Machine-learning estimates for materials that may not exist (not simulated directly)

We ran ML-HSE06+D3 on Mg$_2$ZnP$_2$ in P3m1 and found that its high-frequency dielectric constant is 9.1.
We ran ML-r2SCAN on the (100) surface of AlTa3N4 in Pm-3m and found that its H adsorption energy (r2SCAN) is -0.63 eV.
We ran ML-r2SCAN on Ir and Os on each other's sites in OsIrS$_4$ in I4$_1$md (charge: 0) and found that its formation energy of a pair of neighbouring anti-site defects is -0.07 eV.
We ran ML-r2SCAN with HSE06 band edges on NbIr$_3$/H-terminated diamond(111) (remark: this method failed a lab check) and found that its φ$_{Bn}$ is 4.55 eV.
When Si on the Tl site (SiTl) in Ca$_3$Mg$_3$Tl$_4$Si$_6$O$_{24}$ in Ia-3d (growth conditions giving the lowest defect formation energy) is calculated with ML-r2SCAN with HSE06 band edges (remark: further charges may be stable), the defect formation energy at mid-gap is 1.23 eV.
We ran ML-r2SCAN on amorphous Ge57Hf30Ti13 oxide (remark: a learned potential made the glass) and found that its static dielectric constant is 10.9.
We ran ML-HSE06 with spin–orbit coupling on the In$_{0.125}$Ga$_{0.875}$P–GaAs$_{0.75}$P$_{0.25}$ heterointerface, pseudomorphic on GaAs(110) (remark: this method failed a lab check) and found that its valence-band edge of In$_{0.125}$Ga$_{0.875}$P above that of GaAs$_{0.75}$P$_{0.25}$ is -0.28 eV.
When Nb4AlBiCO11 in P1 is calculated with ML-r2SCAN+rVV10, the compression modulus is 148 GPa.
When Mn$_3$Nb$_2$O$_{10}$ in P4$_2$/mnm is calculated with ML-r2SCAN+U, the compression modulus is 206 GPa.
When a substitutional S impurity at the N site (SN) in ordered Ga$_{0.125}$Al$_{0.875}$N in Cm is calculated with ML-HSE06 (remark: further charges may be stable), the (1+/0) defect level above the top of the valence band is 4.94 eV.
We ran ML-r2SCAN on the (010) HfCuB$_3$ surface in Cmcm and found that its surface energy γ is 1.98 J m⁻².
We ran ML-r2SCAN on VW$_2$Se$_4$S$_2$ in R3m and found that its enthalpy of formation is -0.77 eV/atom.
When amorphous Y47Si29La24 oxynitride with 23% N is calculated with ML-r2SCAN (remark: a learned potential made the glass), the per-atom formation energy is -3.03 eV/atom.
We ran an ML model of a dielectric-dependent hybrid with spin–orbit coupling on the KTa$_{0.5}$Nb$_{0.5}$O$_3$–AgTa$_{0.25}$Nb$_{0.75}$O$_3$ heterointerface, pseudomorphic on SrTiO$_3$(001) (remark: this method failed a lab check) and found that its conduction-band edge of AgTa$_{0.25}$Nb$_{0.75}$O$_3$ above that of KTa$_{0.5}$Nb$_{0.5}$O$_3$ is -0.13 eV.
We ran ML-r2SCAN+rVV10 with HSE06 band edges on a substitutional P impurity at the S site (PS) in titanium trisulfide in P2$_1$/m (growth conditions giving the lowest defect formation energy) (remark: further charges may be stable) and found that its defect formation energy at mid-gap is 2.01 eV.
When KSbP$_5$ in Amm2 is calculated with ML-r2SCAN+rVV10 (remark: without LO-TO splitting), the maximum zone-center phonon frequency (no LO-TO splitting) is 482 cm-1.
When a RhTe$_2$ contact to ML ZrNCl is calculated with ML-r2SCAN+rVV10, the rigid work of separation is 0.22 J m⁻².
We ran ML-r2SCAN on crystalline Mo3ZrN4 on amorphous Al2O3 (remark: a learned potential made the glass; this method failed a lab check) and found that its effective work function is 3.43 eV.
We ran ML-r2SCAN with HSE06 band edges on a substitutional O impurity at the N site (ON) in Ba$_2$PN$_3$ in P-1 (remark: further charges may be stable) and found that its (1+/0) defect level above the top of the valence band is 2.52 eV.
We ran ML-r2SCAN+rVV10 on amorphous IGZO (Zn:Ga:In = 42:30:28) (remark: a learned potential made the glass) and found that its energy of formation ΔE$_f$ is -1.76 eV/atom.
We ran ML-r2SCAN+U on TaCrO$_4$ in C2/m and found that its enthalpy of formation is -2.85 eV/atom.
When the (010) Cu$_{11}$AgFeNb$_3$O$_{16}$ surface in Cm is calculated with ML-r2SCAN, the ionization potential is 4.92 eV.
We ran an ML model of a learned potential on amorphous silicon lanthanum titanium oxide (La/(Si+La+Ti) = 0.19, Ti/(Si+La+Ti) = 0.09) and found that its density is 3.07 g/cm3.
We ran ML-r2SCAN on a dilute Si solute in chromium in Im-3m and found that its heat of solution ΔH$_{sol}$ from the pure element is -0.51 eV.